Predictions of a model fitted to DFT for materials that may not exist.

We ran ML-r2SCAN+rVV10 with HSE06 band edges on hexagonal C(0001) on zinc-blende AlSb(110) (remark: this method failed a lab check) and found that its Schottky barrier to the conduction band is 0.94 eV.

We ran ML-r2SCAN on the (221) surface plane of La4AlTe2 (Pmma) and found that its workfunction is 2.95 eV.